Compound  Symmetry  Method  Inverse volume compressibility [GPa]
Ca4CdTe5  #12  ML-r²SCAN+rVV10  42
Nb5ZrC4  C2/m  ML-DFT-r2SCAN  229
MoRhPd2  #40  ML-DFT-r2SCAN  246
IrMn2B4  Immm  ML-DFT-r2SCAN  243
CaPt4Ga2  #136  ML-DFT-r2SCAN  156
AgGaSeTe  #9  ML-DFT-r2SCAN  52
Y3Ta2Ti5B20  #26  ML-DFT-r2SCAN  229
Sr2BrClF2  P4mm  ML-DFT-r2SCAN  45